A fitted model's guesses:

ML-r²SCAN+rVV10 run on ThRh3(110) on an InGaO3(10-12) substrate (remark: this method failed a lab check) finished: ideal work of separation = 2.52 J/m2
ML-r²SCAN+rVV10 run on ruthenium aluminide (100) on an iron platinum (001) substrate, fit 2 (remark: this method failed a lab check) finished: ideal work of separation = 5.94 J/m2
ML-r²SCAN+rVV10 run on PrCd(110) on a gallium arsenide (110) substrate (remark: this method failed a lab check) finished: ideal work of separation = 1.83 J/m2
ML-r²SCAN+rVV10 run on IrGe(001) on a strontium oxide (100) substrate (remark: this method failed a lab check) finished: ideal work of separation = 1.17 J/m2
ML-r²SCAN+rVV10 run on magnesium antimonate (100) on a hexagonal yttrium disilicide (10-10) substrate (remark: this method failed a lab check) finished: ideal work of separation = 2.47 J/m2
ML-r²SCAN+rVV10 run on nickel disilicide (110) on a potassium cuprate(III) (110) substrate (remark: this method failed a lab check) finished: ideal work of separation = 1.02 J/m2
ML-r²SCAN+rVV10 run on Nb3Si2(100) on a germanium selenide (100) substrate (remark: this method failed a lab check) finished: ideal work of separation = 2.23 J/m2
ML-r²SCAN+rVV10 run on lanthanum oxyfluoride (101) on a magnesium telluride (11-20) substrate (remark: this method failed a lab check) finished: ideal work of separation = 0.83 J/m2
ML-r²SCAN+rVV10 run on CaAg(001) on a trigonal germanium disulfide (0001) substrate (remark: this method failed a lab check) finished: ideal work of separation = 2.24 J/m2
ML-r²SCAN+rVV10 run on SrNbO3(100) on a tin dioxide (100) substrate (remark: this method failed a lab check) finished: ideal work of separation = 3.14 J/m2
ML-r²SCAN+rVV10 run on P63/mmc Zr(0001) on I41/amd LuPO4(100) (remark: this method failed a lab check) finished: ideal work of separation = 1.45 J/m2
ML-r²SCAN+rVV10 run on magnesium(0001) on a lanthanum fluoride selenide (0001) substrate (remark: this method failed a lab check) finished: ideal work of separation = 0.66 J/m2
ML-r²SCAN+rVV10 run on ZrRu(111) on an InSbS3(001) substrate (remark: this method failed a lab check) finished: ideal work of separation = 2.88 J/m2
ML-r²SCAN+rVV10 run on ThNi2(0001) on a RuGa2(111) substrate, fit 3 (remark: this method failed a lab check) finished: ideal work of separation = 3.50 J/m2
ML-r²SCAN+rVV10 run on Fm-3m InTe(100) on R-3m RbNdO2(0001) (remark: this method failed a lab check) finished: ideal work of separation = 0.32 J/m2
ML-r²SCAN+rVV10 run on barium sulfide (100) on a Pm(0001) substrate (remark: this method failed a lab check) finished: ideal work of separation = 1.07 J/m2
ML-r²SCAN+rVV10 run on copper diselenide (010) on an aluminum arsenate (01-12) substrate (remark: this method failed a lab check) finished: ideal work of separation = 0.52 J/m2
ML-r²SCAN+rVV10 run on ZrGeTe4(010) on an AlInP2(112) [zincblende (110)] substrate (remark: this method failed a lab check) finished: ideal work of separation = 0.31 J/m2
ML-r²SCAN+rVV10 run on SrMg(100) on a magnesium cyanamide (11-20) substrate, fit 2 (remark: this method failed a lab check) finished: ideal work of separation = 0.68 J/m2
ML-r²SCAN+rVV10 run on TiW(100) [bcc (100)] on a Ga2AsP(100) [zincblende (110)] substrate (remark: this method failed a lab check) finished: ideal work of separation = 2.95 J/m2
ML-r²SCAN+rVV10 run on Fm-3m HfN(100) on C2/c Y2SiO5(20-1) (remark: this method failed a lab check) finished: ideal work of separation = 1.39 J/m2
ML-r²SCAN+rVV10 run on calcium sulfide (100) on a CZTS(100) substrate (remark: this method failed a lab check) finished: ideal work of separation = 0.31 J/m2
ML-r²SCAN+rVV10 run on barium hexafluorotitanate (11-20) on a calcium scandate (101) substrate (remark: this method failed a lab check) finished: ideal work of separation = 0.94 J/m2
ML-r²SCAN+rVV10 run on Fm-3m SrO(100) on P-4m2 AlInP2(100) [zincblende (110)] (remark: this method failed a lab check) finished: ideal work of separation = 0.82 J/m2
ML-r²SCAN+rVV10 run on NbGa3(001) on an iron platinum (001) substrate (remark: this method failed a lab check) finished: ideal work of separation = 4.43 J/m2
ML-r²SCAN+rVV10 run on Nb3Te4(11-20) on a Sr3Ti2O7(001) substrate (remark: this method failed a lab check) finished: ideal work of separation = 0.40 J/m2
ML-r²SCAN+rVV10 run on Fm-3m Al(110) on Fd-3m C(111) (remark: this method failed a lab check) finished: ideal work of separation = 4.98 J/m2
ML-r²SCAN+rVV10 run on CoPt(001) on an argon(111) substrate (remark: this method failed a lab check) finished: ideal work of separation = 0.19 J/m2
ML-r²SCAN+rVV10 run on Ba2BiSbO6(11-20) on a cuprous oxide (110) substrate (remark: this method failed a lab check) finished: ideal work of separation = 1.29 J/m2
ML-r²SCAN+rVV10 run on hexagonal gallium nitride (10-10) on an indium antimonide (110) substrate, fit 2 (remark: this method failed a lab check) finished: ideal work of separation = 0.95 J/m2
ML-r²SCAN+rVV10 run on indium(001) on a Cu3Au(100) substrate (remark: this method failed a lab check) finished: ideal work of separation = 2.36 J/m2
ML-r²SCAN+rVV10 run on iron disilicide (201) on an AgScSe2(10-12) substrate (remark: this method failed a lab check) finished: ideal work of separation = 1.44 J/m2